Calculated results with some random noise added

approximate DFT-HSE06 predicts that a calcium substitutional on hafnium neighboring a calcium substitutional on hafnium in m-HfO2 (remark: the host may rearrange around Ca_Hf–Ca_Hf(0); the host may rearrange around Ca_Hf(0)) has a binding energy (Ca_Hf× + Ca_Hf× → (Ca_Hf–Ca_Hf)×, isolated defects minus complex) of 0.25 eV.